## Al2O3-SiO2-TiO2 glass (31.6 mol% Al2O3 and 7.9 mol% TiO2, balance SiO2)
ML-r²SCAN results
remark: a learned potential made the glass
estimated gap with tail states: 3.26 eV